{"formula": "film of cubic Li3Sb(111) on tetragonal Ag2BaGeS4(100)", "xc": "ML-r2SCAN+rVV10", "remark": "this method failed a lab check", "interface separation energy [J/m2]": 0.67}